{"formula": "tetragonal ordered Mg0.5Zn0.5Se", "sg": "P4/n", "case": "at a temperature of 300 K", "xc": "ML-r2SCAN+rVV10", "isotope-pure lattice thermal conductivity (LTC) [W/m-K]": 4.2}
{"formula": "monoclinic ordered Si0.75Ge0.25Se", "sg": "Pm", "case": "temperature: 300", "xc": "ML-r2SCAN+rVV10", "Tr(κ_L)/3 of the isotopically pure material at room temperature (BTE, r2SCAN functional) [W/m-K]": 5.2}
{"formula": "PbAl2O4", "sg": "Cm", "xc": "ML-r2SCAN+rVV10", "Tr(κ_L)/3 of the isotopically pure material at room temperature (BTE, r2SCAN functional) [W/m-K]": 2.50}
{"formula": "rhombohedral Cs3Hg6Bi", "sg": "R3m", "xc": "ML-r2SCAN meta-GGA", "Tr(κ_L)/3 of the isotopically pure material at room temperature (BTE, r2SCAN functional) [W/m-K]": 0.240}
{"formula": "MgHgTe2", "sg": "Pmc21", "case": "at 300 K", "xc": "ML-r2SCAN+rVV10", "isotope-pure lattice thermal conductivity (LTC) [W/m-K]": 0.92}
{"formula": "rhombohedral Cs28HgZn7As14", "sg": "R-3", "case": "temperature: 300", "xc": "ML-r2SCAN meta-GGA", "Tr(κ_L)/3 of the isotopically pure material at room temperature (BTE, r2SCAN functional) [W/m-K]": 0.252}
{"formula": "orthorhombic BaSrHgAs2", "sg": "Cmc21", "case": "at a temperature of 300 K", "xc": "ML-r2SCAN+rVV10", "isotope-pure lattice thermal conductivity (LTC) [W/m-K]": 1.08}
{"formula": "La3FeO6", "sg": "Cmc21", "case": "at 300 K", "xc": "ML-r2SCAN+U", "isotope-pure lattice thermal conductivity (LTC) [W/m-K]": 3.23}
{"formula": "hexagonal BeS", "sg": "P63mc", "case": "temperature: 300", "xc": "ML-r2SCAN+rVV10", "Tr(κ_L)/3 of the isotopically pure material at room temperature (BTE, r2SCAN functional) [W/m-K]": 152}
{"formula": "Y6PtBr10", "sg": "P-1", "case": "at 300 K", "xc": "ML-r2SCAN+rVV10", "isotope-pure lattice thermal conductivity (LTC) [W/m-K]": 0.84}
{"formula": "rhombohedral BaCa3Ge2Se8", "sg": "R3", "xc": "ML-r2SCAN meta-GGA", "Tr(κ_L)/3 of the isotopically pure material at room temperature (BTE, r2SCAN functional) [W/m-K]": 0.42}
{"formula": "monoclinic Ga3AsS3", "sg": "Cm", "case": "temperature: 300", "xc": "ML-r2SCAN meta-GGA", "Tr(κ_L)/3 of the isotopically pure material at room temperature (BTE, r2SCAN functional) [W/m-K]": 12.0}
{"formula": "Cu3Ca(OH)6Cl2", "sg": "P-1", "case": "at 300 K", "xc": "ML-r2SCAN meta-GGA", "isotope-pure lattice thermal conductivity (LTC) [W/m-K]": 3.02}
{"formula": "rhombohedral Bi2MgTiO6", "sg": "R3", "case": "at a temperature of 300 K", "xc": "ML-r2SCAN meta-GGA", "isotope-pure lattice thermal conductivity (LTC) [W/m-K]": 2.59}
{"formula": "orthorhombic Sr14V8Zn12S3O43", "sg": "Imm2", "case": "at a temperature of 300 K", "xc": "ML-r2SCAN+U", "isotope-pure lattice thermal conductivity (LTC) [W/m-K]": 1.33}
{"formula": "Ag2PbO2", "sg": "C2/c", "case": "temperature: 300", "xc": "ML-r2SCAN meta-GGA", "Tr(κ_L)/3 of the isotopically pure material at room temperature (BTE, r2SCAN functional) [W/m-K]": 2.40}